Estimated by a model fitted to DFT

When the LaCu2 (0001)/Rb2HgO2 (101) interface is calculated with ML-r2SCAN+rVV10 (remark: this method failed a lab check: work of separation), the work of separation is 2.07 J/m².